Surrogate-model predictions for known or invented materials:

DyGa2 [P63/mmc]; ML-r²SCAN; elastic modulus c13 42 GPa